Estimates, from a fitted model

For each compound: ML-estimated formation enthalpy per atom [eV/atom]; ML-estimated modulus of compression [GPa]; ML-estimated highest phonon frequency [cm^-1]
Ca3Al2Cu2O8 is -2.70 126 759
BiLu₃O₆ is -3.16 129 661
Mg₀.₅₄Fe₂.₄₆O₄ is -1.92 187 687
FeAg₃S₂ is -0.22 63 294
Tm13Gd3O24 is -3.92 152 624
Rb₂CdBr₄ is -1.67 13.7 174
LuSn2 (Fd-3m) is -0.56 68 173
Co₂SiH₂O₅ is -1.80 87 2452